Machine-learning estimates for known or invented materials (not calculations):

Calculations on an isolated Al impurity in La (P63/mmc) with ML-r²SCAN yield an enthalpy of dissolution of the solute from its elemental form of -0.65 eV. Calculations on β-AlGaO3/β-In0.25Ga1.75O3 on β-Al0.5In0.25Ga1.25O3(010) with an ML model of a dielectric-dependent hybrid+SOC (remark: this method failed a lab check) yield a barrier height for holes going from β-AlGaO3 to β-In0.25Ga1.75O3 of 0.03 eV. Calculations on 1L ZrSe3 contacted by VS2 with ML-r2SCAN+rVV10 yield a rigid work of separation of 0.31 J/m². Calculations on Cu18V2NbTa3Se24 (P-1) with ML-r2SCAN+rVV10 yield an average electron effective mass of 6.0 m_e. Calculations on Zn9Pt2Ti3 (Immm) with ML-r²SCAN yield a predicted bandgap of 0.00 eV. Calculations on Cu2UGd7Se5O8 (R-3) with ML-r²SCAN yield an average electron effective mass of 1.44 m_e. With ML-r2SCAN+rVV10, we obtain for CdNa2Br4 (Pnma) a formation enthalpy of -1.43 eV atom⁻¹. With ML-r2SCAN+D3, we obtain for amorphous gallium-arsenic-tellurium-selenium (8 at.% Ga, 8 at.% As, 34 at.% Te and 50 at.% Se) (remark: a learned potential made the glass) an energy of formation (E_form) of -0.05 eV atom⁻¹.